Estimates from a network trained on simulations for materials that may not exist (not calculations)

monolayer ZrNCl on IrTe2 / ML-r²SCAN+rVV10 with HSE06 band edges (remark: this method failed a lab check) / ΦBn: 0.45 eV